{"formula": "BaZn2(PO4)2", "sg": "C2/c", "xc": "ML-r2SCAN meta-GGA", "bulk modulus B_0 [GPa]": 58}